Estimates for ideal, clean interfaces

Crystal  Functional  Remark  Interfacial work of separation [J/m2]
Pm-3m ScAl3(111) on Cmcm V2B3(010)  estimated r2SCAN+rVV10  -  3.8
cubic Si (100) covered by cubic LaZn (110)  estimated r2SCAN+rVV10  this method failed a lab check: work of separation  2.36